Estimates, from a fitted model

Each compound, then its ML-estimated formation enthalpy [eV/at.]
ZrF0.15H1.35 = -0.77
CoS6O13 = -1.2
YRu3 = -0.13
VSb (vanadium antimonide) = -0.22
LiGe2Te6Sc = -0.61
CeIn2 = -0.57
F6Cl6 (P21/c) = -0.50
CrHgS4 (P21/c) = -0.44
Pd0.5Pt0.5Te2 = -0.29
Zr5Ni3 = -0.40
InRh3 = -0.22
CaSb = -1.0
Mg9.542Cd3.016Pd0.4155Br0.0265 = -0.13
NdSI = -2.1
FeBrO (Pmmn) = -1.3
GaS2 = -0.74
Sc2NbAgW5 = -0.04
Na3MoN3 (Cc) = -0.47
ZnN2O6 = -0.63
Ir3Pd = 0.03
Zr3Se2 = -1.3
Cs2Nd2H2O5 = -2.5
Sr3Sb2 (tristrontium diantimonide) = -1.1
NaPb2 = -0.19